Approximate values: calculated results with some random noise added.

Note that the approximate hybrid DFT (HSE06) metastable transition level below conduction band (0/-1) for a complex of F replacing O and Li replacing Be in bromellite (BeO) is -0.1 eV.
As for a complex of F replacing O and N replacing O in alpha-Al2O3, the metastable transition level below conduction band (-1/-2) with approximate hybrid DFT (HSE06) comes out at about 1.35 eV.
What does approximate hybrid DFT (HSE06) give for the metastable transition level below conduction band (0/-1) of a complex of C replacing O and a H interstitial in beta-Ga2O3 (C2/m)? about 1.9 eV.
Approximate hybrid DFT (HSE06) puts the metastable transition level below conduction band (+5/+4) for C on O's site in bixbyite In2O3 (Ia-3) (remark: the host may rearrange around C_O(+4)) at about 1.35 eV.
Note on an O vacancy in zircon-type HfSiO4: metastable transition level below conduction band (0/-1) with approximate hybrid DFT (HSE06) is about 0.95 eV.
The metastable transition level below conduction band (+4/+3) obtained with approximate hybrid DFT (HSE06) for In on Ga's site next to N on O's site in β-Ga2O3 (C2/m) (remark: In_Ga–N_O(+4) can rearrange into a lower defect; In_Ga–N_O(+4) has rearranged away from the named sites; In_Ga–N_O(+4) may not be converged; the host may rearrange around In_Ga–N_O(+4)) is 2.8 eV.
Going by approximate hybrid DFT (HSE06), the metastable transition level below conduction band (+4/+3) for C replacing N in AlN (remark: C_N(+4) may not be converged) should be 5.2 eV.
